Estimates for ideal, clean interfaces

body-centered cubic Ta(100) on an orthorhombic HfSi2(010) substrate by estimated r²SCAN+rVV10 -> W_sep 4.46 J/m2
tetragonal AlGaAs2(112) [zincblende (110)] on an ilmenite-type CaSnO3(10-14) substrate by estimated r²SCAN+rVV10 -> W_sep 1.6 J/m2
P63/mmc Ti2AlC(0001) on P4/nmm AgLaOS(001) by estimated r²SCAN+rVV10 (remark: this method failed a lab check: work of separation) -> W_sep 3.15 J/m2
W5Si3-type V5Si3(100) on a cubic Mo3Si(100) substrate by estimated r²SCAN+rVV10 -> W_sep 5.25 J/m2
orthorhombic Pd3B(001) on a monoclinic SrBi2O4(100) substrate by estimated r²SCAN+rVV10 (remark: this method failed a lab check: work of separation) -> W_sep 0.72 J/m2
inverse perovskite Ti3InN(110) on a tetragonal SnF4(001) substrate by estimated r²SCAN+rVV10 (remark: this method failed a lab check: work of separation) -> W_sep 4.95 J/m2
cubic K2PtCl6(111) on an orthorhombic SrZnO2(001) substrate by estimated r²SCAN+rVV10 -> W_sep 0.82 J/m2
Sb(0001) bonded to baddeleyite-type ZrO2(−111) by estimated r²SCAN+rVV10 (remark: this method failed a lab check: a work of adhesion's change between two substrates) -> W_sep 0.41 J/m2
A15 W(111) on a rhombohedral InSe(0001) substrate by estimated r²SCAN+rVV10 (remark: this method failed a lab check: work of separation) -> W_sep 2.26 J/m2
I41/amd BaCu2O2(100) on P-3m1 MgBe2N2(0001) by estimated r²SCAN+rVV10 -> W_sep 0.96 J/m2
Fm-3m Cu(100) on I4/mmm CaO2(001) by estimated r²SCAN+rVV10 (remark: this method failed a lab check: work of separation) -> W_sep 3.19 J/m2
trigonal Sm2O2Se(01-11) on a B1 LiF(100) substrate by estimated r²SCAN+rVV10 -> W_sep 0.49 J/m2
Pm-3m YAg(100) on P6/mmm LaCu2(10-11) by estimated r²SCAN+rVV10 -> W_sep 2.07 J/m2
Zn(0001) bonded to CeO2(111) by estimated r²SCAN+rVV10 (remark: this method failed a lab check: a work of adhesion's change between two substrates) -> W_sep 1.07 J/m2
R-3m RbSmSe2(0001) on Fm-3m PbSe(100) by estimated r²SCAN+rVV10 -> W_sep 0.23 J/m2
face-centered cubic Pb(100) on a B1 LaBi(100) substrate by estimated r²SCAN+rVV10 -> W_sep 0.83 J/m2
Cmcm ZrSi(001) on R-3c IrF3(10-11) by estimated r²SCAN+rVV10 (remark: this method failed a lab check: work of separation) -> W_sep 3.9 J/m2
R-3m Bi3Se4(0001) on F-43m NiMnSb(111) by estimated r²SCAN+rVV10 -> W_sep 1.98 J/m2
orthorhombic SiS2(100) on a hexagonal BaAgSb(0001) substrate by estimated r²SCAN+rVV10 -> W_sep 0.31 J/m2
Mg(0001) on BaO(110) (rock salt structure) by estimated r²SCAN+rVV10 (remark: this method failed a lab check: a work of adhesion's change between two substrates) -> W_sep 1.07 J/m2
cubic Laves phase LuIr2(110) on a body-centered cubic Ta(110) substrate by estimated r²SCAN+rVV10 -> W_sep 5.28 J/m2
MgCu2-type YPt2(110) on a tetragonal Si3Ge(112) [diamond structure (110)] substrate by estimated r²SCAN+rVV10 (remark: this method failed a lab check: work of separation) -> W_sep 2.82 J/m2
Pnma NiSi(001) on P63/mmc Re(0001) by estimated r²SCAN+rVV10 -> W_sep 4.21 J/m2
Fm-3m Ca(100) on I4/mmm Y2BiO2(103) by estimated r²SCAN+rVV10 -> W_sep 1.4 J/m2
Fe(110) on Ti2N(101) (anti-rutile structure) by estimated r²SCAN+rVV10 (remark: this method has passed no lab check, and failed one on pairs that react) -> W_sep 3.42 J/m2
tetragonal Pd4S(100) on a full-Heusler Co2FeAl(110) substrate by estimated r²SCAN+rVV10 -> W_sep 3.76 J/m2
Fm-3m Cu(100) on P4132 Ta3Al2C(100) by estimated r²SCAN+rVV10 -> W_sep 3.6 J/m2
P63/mmc Hf3Al3C5(0001) on Fd-3m Fe3O4(111) by estimated r²SCAN+rVV10 -> W_sep 2.76 J/m2
tetragonal WSi2(001) on a tetragonal Hf2Si(001) substrate by estimated r²SCAN+rVV10 -> W_sep 4.55 J/m2
hexagonal close-packed Os(0001) on a hexagonal Ti2GaC(10-10) substrate by estimated r²SCAN+rVV10 -> W_sep 2.71 J/m2
Cu(001) bonded to zinc blende-type SiC(110) by estimated r²SCAN+rVV10 (remark: this method failed its lab check) -> W_sep 2.88 J/m2
cementite-type Cr3C(010) on an orthorhombic GeSe(100) substrate by estimated r²SCAN+rVV10 (remark: this method failed a lab check: work of separation) -> W_sep 3.13 J/m2